Compound  Symmetry  System  Functional  Remark  Result
PbO (lead monoxide)  No. 129  lithium interstitial defect  ML-HSE06  further charges may be stable  (+1/0) charge transition level above the VBM 1.93 eV
HfIr3  Pm-3m  (111) surface  ML-r2SCAN  -  ΔE_ads(OH) at the r²SCAN level -0.93 eV
InGaAs (In content 12.5%)/InAlAs (In content 31.25%) interface on InP(001)  -  -  ML-HSE06 + SOC  this method failed a lab check  conduction band offset of In0.3125Al0.6875As with respect to In0.125Ga0.875As 0.67 eV
KTa(BO3)2 (0001) surface  No. 148  -  ML-r2SCAN  -  surface energy σ 0.34 J/m2
Hg3ZnBeSe5  No. 1  -  ML-r2SCAN  -  static dielectric constant 17.5
single-layer arsenene on a Bi(0001) electrode  -  -  ML-r2SCAN+rVV10 with HSE06 band edges  this method failed a lab check  ΦBn 0.52 eV
KTaO3(100) on an InPS4(100) substrate  -  -  ML-r2SCAN+rVV10  this method failed a lab check  work of separation W_sep 0.29 J/m2
In2AsP(001) covered by VB  -  -  ML-r2SCAN with HSE06 band edges  this method failed a lab check  ΦBn -0.02 eV
(SiO2)0.65(HfO2)0.21(BaO)0.14 glass  -  -  ML-r2SCAN  a learned potential made the glass  static k value 7.6
AlAs(110) covered by PdCu3  -  -  ML-r2SCAN with HSE06 band edges  this method failed a lab check  ΦBn 0.92 eV
CsCuHfSe3  Pnma  -  ML-r2SCAN and r2SCAN+rVV10  -  static dielectric constant 19.2
ordered LiTa0.5Nb0.5O2  No. 38  vacant lithium site  ML-r2SCAN with HSE06 band edges  further charges may be stable  (0/-1) charge transition level above the VBM 0.08 eV